Estimates, from a fitted model

Columns: ML-estimated thermal conductivity [W/(m K)]; ML-estimated T_m [kelvin]
SnInTe<sub>3</sub>: 0.56 830
HgFe<sub>4</sub>Al<sub>2</sub>Te<sub>7</sub>Se: 1.56 1100
YbCa2Bi2: 1.64 1500
cubic Hg<sub>0.9</sub>Be<sub>0.1</sub>Se (F-43m): 0.75 1000
Mn0.776Cu0.194Fe0.02Mg0.005CO3 (R-3c): 4.29 1200
GaGeTe<sub>3</sub>: 1.04 840
Br<sub>3</sub>N: 1.33 250
KMg<sub>0.96</sub>Zn<sub>0.04</sub>Sb: 2.91 1200
ScCa<sub>3</sub>CS<sub>3</sub>F<sub>7</sub>: 1.81 1100
YbZn2Bi2: 1.92 1000
ScNiAs: 5.4 1700
NaICl<sub>2</sub>: 0.84 450
AlO (aluminium monoxide): 22.5 1900
CsSiTe<sub>3</sub>: 0.65 850
CsGd<sub>0.98</sub>Er<sub>0.02</sub>Cl<sub>4</sub>: 0.95 980
Tl<sub>3</sub>NbTe<sub>4</sub>: 0.374 840
CsTbMo<sub>2</sub>O<sub>8</sub>: 2.22 1500
SnS0.19Se0.81: 1.10 1000
Cu<sub>9</sub>Mg<sub>9</sub>S<sub>16</sub>: 2.62 1300
Sr<sub>2</sub>Si<sub>2</sub>C: 4.07 1400
HgAl<sub>2</sub>O<sub>4</sub>: 4.59 1600
Sc1.4Yb0.6Si2O7: 5.1 2100
Zr<sub>2</sub>CeO<sub>6</sub>: 4.76 2300
FSe3Y: 1.98 990
Fe<sub>1.9</sub>Mg<sub>0.1</sub>SiO<sub>4</sub>: 2.96 1600
Ca1.7Ba0.3RuO4: 2.69 1900
Sc0.94Zr0.06NiSb: 6.3 1700
MgGeSb<sub>2</sub>: 6.5 770
ZnSnP<sub>0.8</sub>As<sub>1.2</sub>: 3.00 1100
Nb1.25V0.75CS (P63/mmc): 19.4 2200
In<sub>7</sub>Al<sub>3</sub>Eu<sub>3</sub>As<sub>12</sub>: 2.21 1300
BeSb<sub>2</sub>S<sub>4</sub>: 1.37 860